## ScPb2AtO6 [P-1]
ML-r2SCAN shifted to the HSE06 gap results
photon energy hν at the 1 per micron onset of direct absorption: 2.55 eV

## Sc3Tl2CsF12 [R-3m, no. 166]
ML-r2SCAN shifted to the HSE06 gap results
photon energy hν at the 1 per micron onset of direct absorption: 6.74 eV

## Cs2SeI4 [I4/mmm]
ML-r2SCAN+rVV10 shifted to the HSE06 gap results
photon energy hν at the 1 per micron onset of direct absorption: 2.93 eV

## K3Br2ClF18 [Pmmm, no. 47]
ML-r2SCAN shifted to the HSE06 gap results
photon energy hν at the 1 per micron onset of direct absorption: 4.91 eV

## CaZnPO4F [C2/c, no. 15]
ML-r2SCAN shifted to the HSE06 gap results
photon energy hν at the 1 per micron onset of direct absorption: 7.31 eV

## Na2RbSbCl6 [R3, no. 146]
ML-r2SCAN+rVV10 shifted to the HSE06 gap results
photon energy hν at the 1 per micron onset of direct absorption: 4.60 eV

## MgBa2P2 [Ibam, no. 72]
ML-r2SCAN+rVV10 shifted to the HSE06 gap results
photon energy hν at the 1 per micron onset of direct absorption: 1.65 eV

## Nd2MgWO6 [R-3]
ML-r2SCAN shifted to the HSE06 gap results
photon energy hν at the 1 per micron onset of direct absorption: 1.70 eV

## FeMnLuYO6 [C2/c, no. 15]
ML-r2SCAN+U shifted to the HSE06 gap results
photon energy hν at the 1 per micron onset of direct absorption: 2.76 eV

## Tm2SeFeO6 [Cmmm]
ML-r2SCAN+U shifted to the HSE06 gap results
photon energy hν at the 1 per micron onset of direct absorption: 3.20 eV

## Ag2ZrO3 [P1]
ML-r2SCAN shifted to the HSE06 gap results
photon energy hν at the 1 per micron onset of direct absorption: 2.70 eV

## HgNa2F4 [P21, no. 4]
ML-r2SCAN+rVV10 shifted to the HSE06 gap results
photon energy hν at the 1 per micron onset of direct absorption: 4.74 eV

## La2OSe2 [Ibam, no. 72]
ML-r2SCAN shifted to the HSE06 gap results
photon energy hν at the 1 per micron onset of direct absorption: 2.63 eV

## SbInCl6 [C2, no. 5]
ML-r2SCAN shifted to the HSE06 gap with spin–orbit coupling results
photon energy hν at the 1 per micron onset of direct absorption: 3.66 eV

## PuNiF6 [Fm-3m, no. 225]
ML-r2SCAN shifted to the HSE06 gap results
photon energy hν at the 1 per micron onset of direct absorption: 4.13 eV

## WNa2K2Se4S [P1, no. 1]
ML-r2SCAN+rVV10 shifted to the HSE06 gap results
photon energy hν at the 1 per micron onset of direct absorption: 1.98 eV